YSc2Ta3Ti6N12 (Pmm2), (111) surface by an ML model of the study of adsorption in HSE06 (starting from r²SCAN's structures) → ΔE_O* (HSE06) -2.07 eV
Rh2ZnAl (Fm-3m), (110) surface by ML-r2SCAN → r²SCAN adsorption energy of OH -0.49 eV
indium tantalate (010) surface (P2/c, no. 13) by an ML model of the study of adsorption in HSE06 (starting from r²SCAN's structures) → ΔE_H* (HSE06) 0.33 eV
silver nickel vanadium selenide (AgNi₂VSe₄) (P4̄2m, no. 111), (110)-oriented surface by an ML model of the study of adsorption in HSE06 (starting from r²SCAN+rVV10's structures) → E_ads of CO (HSE06) -0.91 eV
thulium nickel silicide (TmNiSi₄) (Cmcm, no. 63), (112)-oriented surface by ML-r2SCAN → r²SCAN adsorption energy of CO -1.42 eV
thulium iridium boride (TmIr₃B) (Pm3̄m, no. 221), (111)-oriented surface by ML-RPBE → adsorption energy of atomic hydrogen at the GGA-RPBE level -0.78 eV
BaAc2O4 (I-42d), (110) surface by ML-RPBE → adsorption energy of atomic hydrogen at the GGA-RPBE level 0.37 eV
Ti₃SbH (111) surface (Pm3̄m, no. 221) by ML-RPBE → adsorption energy of atomic hydrogen at the GGA-RPBE level -0.93 eV